These calculated values have been blurred a little, so none is exact

monoclinic HfO2 in P21/c, interstitial N next to interstitial N; approximate HSE06 (remark: N_i–N_i(+6) may not be converged; N_i can rearrange into a lower defect); binding energy E_b (energy released on pairing) for N(i) (q = +3) + N(i) (q = +3) ⇌ (N(i)-N(i)) (q = +6) -1.08 eV
monoclinic ZrO2, Cl–N defect pair (Cl(O)–N(O)); approximate HSE06 (remark: the host may rearrange around Cl_O–N_O(+2)); binding energy E_b (energy released on pairing) for Cl(O) (q = +1) + N(O) (q = +1) ⇌ (Cl(O)-N(O)) (q = +2) 0.43 eV
α-Al2O3 in R-3c, Si–Zr defect pair (Si(Al)–Zr(Al)); approximate HSE06 (remark: some electrons of Si_Al–Zr_Al(-4) may be the host's own; some electrons of Si_Al(-3) may be the host's own); binding energy E_b (energy released on pairing) for Si(Al) (q = -3) + Zr(Al) (q = -1) ⇌ (Si(Al)-Zr(Al)) (q = -4) 1.48 eV
α-quartz SiO2, N–F defect pair (N(O)–F(i)); approximate HSE06 (remark: N_O–F_i can rearrange into a lower defect; F_i can rearrange into a lower defect); binding energy E_b (energy released on pairing) for N(O) (q = 0) + F(i) (q = -1) ⇌ (N(O)-F(i)) (q = -1) 0.29 eV
Si, Sn–Te defect pair (Sn(Si)–Te(Si)); approximate HSE06; binding energy E_b (energy released on pairing) for Sn(Si) (q = 0) + Te(Si) (q = 0) ⇌ (Sn(Si)-Te(Si)) (q = 0) 0.24 eV
c-In2O3, N–Zn defect pair (N(O)–Zn(In)); approximate HSE06 (remark: N_O(+5) may not be converged; the host may rearrange around Zn_In(+1)); binding energy E_b (energy released on pairing) for Fermi level at the host's own trapped hole's level 1.68 eV